{"formula": "C10H15CaNO9P2", "sg": "P-1", "xc": "ML-hybrid DFT (HSE06)", "estimated band-gap energy [eV]": 4.47}